# Machine-learning estimates for materials that may not exist (not simulated directly)

formula & space group & functional & bulk modulus [GPa] \\
\hline
Y$_{5}$Sc$_{2}$Ti$_{3}$O$_{2}$ & No. 164 & ML-DFT-r2SCAN & 74 \\